# Neural-network predictions for possibly hypothetical materials (not first-principles results)

1. TiPd5Hf in #123: ML-DFT (PBEsol) bulk modulus 192 GPa
2. Ba2Sr2CaO5 in #4: ML-r2SCAN+U bulk modulus 79 GPa
3. BaZn3Cu2Ni7Sn in #143: ML-DFT (r2SCAN) bulk modulus 91 GPa
4. PdNb8Al8Te7 in P4mm: ML-r2SCAN+rVV10 bulk modulus 59 GPa
5. TaNbFeCo in #166: ML-DFT (r2SCAN) bulk modulus 195 GPa
6. W7Se10S12 in #1: ML-r2SCAN+rVV10 bulk modulus 34.3 GPa
7. MnInSiO5 in #58: ML-r2SCAN+U bulk modulus 122 GPa
8. SrMn6O12 in #1: ML-r2SCAN+U bulk modulus 101 GPa